Crystal & Symmetry & System & Theory & Remark & Result \\
\hline
NaRa2ReO6 & Fm-3m & Re vacancy (VRe), optimal growth conditions for forming the defect & ML-r2SCAN with HSE06 band edges & further charges may be stable & defect formation energy with EF halfway between the VBM and CBM 4.99 eV \\
AgMg2InSe4 & Cm & Al interstitial defect (Al_i) & an ML model of the study of a defect (r2SCAN+rVV10, against HSE06's band edges) & further charges may be stable & defect formation energy at mid-gap under the most favorable growth conditions 2.21 eV \\
indium monoantimonide & P63mc & Ir interstitial defect (Ir_i), optimal growth conditions for forming the defect & ML-r2SCAN+rVV10 with HSE06 band edges & further charges may be stable & defect formation energy with EF halfway between the VBM and CBM 3.07 eV \\
ThHf2O6 & C2/m & O vacancy (VO) & an ML model of the study of a defect (r2SCAN, against HSE06's band edges) & further charges may be stable & defect formation energy at mid-gap under the most favorable growth conditions -0.79 eV \\